Machine-learning estimates, not calculations

| crystal | case | functional | binding energy (positive if they attract) (Fermi level at mid-gap) [eV] |
|---|---|---|---|
| polar orthorhombic HfO2 | complex of a N_O substitution and substitutional N on the O sublattice | ML-predicted HSE06 | -0.22 |